Rough figures, taken from calculations and perturbed at random.

Approximate PBE0 | N on O's site next to Zr on Ga's site in beta-Ga2O3 (C2/m) | complex binding energy for N$_{\mathrm{O}}^{0}$ + Zr$_{\mathrm{Ga}}^{+1}$ → (N$_{\mathrm{O}}$–Zr$_{\mathrm{Ga}}$)$^{+1}$ (positive means attraction) | -0.59 eV
This section concerns Nb$_{\mathrm{W}}$–V$_{\mathrm{W}}$ in 2H-tungsten diselenide, whose acceptor level (-1/0) below E$_{c}$ in approximate DFT-HSE06 is 1.18 eV.
Modelling R-3m GeSb2Te4(0001) on Pm-3m LaAlO3(110) with approximate r2SCAN+rVV10 with HSE06 band edges, one finds that the ΔE$_{c}$ (GeSb$_{2}$Te$_{4}$ relative to LaAlO$_{3}$) is -1.82 eV.
For vacancy-assisted diffusion of substitutional manganese on iridium sites in iridium, we find the approximate DFT-r2SCAN energy barrier for three-dimensional migration to be 2.5 eV.
With exchange and correlation described by approximate HSE06 with spin–orbit coupling, the ΔE$_{v}$ (GaAs relative to In$_{0.1875}$Ga$_{0.8125}$As) for the interface of GaAs with Ga$_{0.8125}$In$_{0.1875}$As on GaP$_{0.625}$Sb$_{0.375}$(001) is -0.04 eV.
The approximate r2SCAN+rVV10 prediction for the interface separation energy of a P$\bar{6}$m2 WN(0001)/P$\bar{3}$m1 MgO$_{2}$H$_{2}$(0001) stack (remark: this method failed a lab check: work of separation) is about 0.19 J/m².
In this work, the change in electron Schottky barrier height for the Ge-site Sb impurity in the amorphous overlayer of the Ti$_{0.50}$(Si,Ge)0.50/Si$_{0.5}$Ge$_{0.5}$ contact (wide sample #8, site #4, neighbors Ti ×1, Ge ×3, Si ×1) at the approximate HSE06 with spin–orbit coupling level is about 0.01 eV.
In the case of GaSe on WTe2, the ΔE$_{c}$ (GaSe relative to WTe$_{2}$) from approximate r2SCAN+rVV10 with HSE06 band edges is 0.3 eV.
